{"compound": "Cs4Mg2GeBi2P2", "space_group": "No. 6", "method": "ML-HSE06 with spin-orbit coupling", "estimated band gap [eV]": 0.70}
{"compound": "AuPdSn4Sc12", "space_group": "No. 189", "method": "ML-r²SCAN", "plasma frequency [eV]": 1.86}
{"compound": "amorphous In23Ge52S25 (at.%)", "method": "ML-r2SCAN+rVV10", "remark": "a learned potential made the glass", "formation energy [eV/atom]": -0.13}
{"compound": "Zr3Pt in contact with HfO2, with 7 O/nm² at the interface", "method": "ML-r²SCAN", "remark": "a learned potential made the glass; this method failed a lab check", "effective work function [eV]": 3.54}
{"compound": "F-43m BAs(111)B on P42/mnm TiO2(100)", "method": "ML-r2SCAN+rVV10 with HSE06 band edges", "valence offset (film less substrate) [eV]": 2.97}
{"compound": "interface of KTa0.25Nb0.75O3 with Sr0.5Pb0.5HfO3 on a (001) SrHf0.5Ti0.5O3 substrate", "method": "an ML model of a dielectric-dependent hybrid + spin-orbit coupling", "remark": "this method failed a lab check", "hole barrier from the first layer into the second [eV]": -0.83}
{"compound": "IrAgZn4La8S6", "space_group": "No. 14", "method": "ML-r²SCAN", "plasma frequency [eV]": 1.98}
{"compound": "ZnTe/ZnTe on Si(110)", "method": "ML-HSE06 + spin-orbit coupling", "remark": "this method failed a lab check", "hole barrier from the first layer into the second [eV]": 0.04}
{"compound": "cubic Na(110) deposited on cubic YPt2(110)", "method": "ML-r2SCAN+rVV10", "remark": "this method failed a lab check", "work of separation [J/m²]": 1.55}
{"compound": "BaAgTeF", "space_group": "P4/nmm", "system": "Dy on Ag's site", "method": "ML-HSE", "remark": "further charges may be stable; 4f levels left out", "transition level above valence band (+1/0) [eV]": 1.82}
{"compound": "In2ClF5", "space_group": "No. 55", "method": "ML-r²SCAN", "estimated band gap [eV]": 3.15}
{"compound": "amorphous (GeO2)0.734(Ta2O5)0.266", "method": "ML-r2SCAN+rVV10", "remark": "a learned potential made the glass", "Young's modulus [GPa]": 68}
{"compound": "SnAs4Se7", "space_group": "No. 164", "method": "ML-r²SCAN", "estimated band gap [eV]": 0.46}
{"compound": "AgIrMg2", "space_group": "No. 194", "method": "ML-r²SCAN", "estimated band gap [eV]": 0.00}
{"compound": "thorium diselenide", "space_group": "No. 194", "system": "for T = 300 K", "method": "ML-r2SCAN+rVV10", "isotopically pure lattice thermal conductivity [W/(m K)]": 4.7}
{"compound": "orthorhombic AgCu2PS4(110) deposited on Ca2NBr(10-11) (R-3m)", "method": "ML-r2SCAN+rVV10", "remark": "this method failed a lab check", "work of separation [J/m²]": 0.57}
{"compound": "amorphous Sb56B31Si13 oxide", "method": "ML-r2SCAN+rVV10", "remark": "a learned potential made the glass", "density [g/cm³]": 4.40}
{"compound": "NbAu in contact with HfSiO4", "method": "ML-r²SCAN", "remark": "a learned potential made the glass", "unrelaxed work of separation [J/m²]": 0.62}
{"compound": "GaAuSr", "space_group": "No. 198", "method": "ML-r²SCAN", "energy of formation [eV/atom]": -0.74}
{"compound": "Mg3Sn18Bi4Ir16", "space_group": "C2/m", "method": "ML-r²SCAN", "energy of formation [eV/atom]": -0.24}
{"compound": "chalcopyrite-type zinc tin antimonide", "system": "temperature: 300", "method": "ML-r²SCAN", "mean lattice thermal conductivity with one isotope of each element at 300 K by the Boltzmann equation in r2SCAN [W/(m K)]": 13.1}
{"compound": "Mn2Ta3KSe2O16", "space_group": "No. 57", "method": "ML-r²SCAN", "mean electron mass [m_e]": 1.69}
{"compound": "interface of Na0.5Ag0.5TaO3 with PbTiO3 on a (001) Sr0.5Ca0.5HfO3 substrate", "method": "an ML model of a dielectric-dependent hybrid + spin-orbit coupling", "remark": "this method failed a lab check", "hole barrier from the first layer into the second [eV]": -0.74}
{"compound": "Hf2Ni/AlGaN2(10-10) metal-semiconductor junction", "method": "ML-r2SCAN with HSE06 band edges", "remark": "this method failed a lab check", "electron barrier [eV]": 1.39}